Machine-learning estimates for possibly hypothetical materials

ML-hybrid DFT (HSE06) gives the (001) surface of LaCuNb2O7Cl [#123] (from the bulk band edges) an ionization energy of 8.29 eV.
ML-DFT (r2SCAN) gives CdIn6As4P4 [#2] a static dielectric constant of 18.7.